# Properties predicted by machine learning for possibly hypothetical materials (not calculations)

ML-r²SCAN run on hexagonal Nb4SnB2S in P-6m2, No. 187 finished: total magnetic moment per atom = 0.000 μB/atom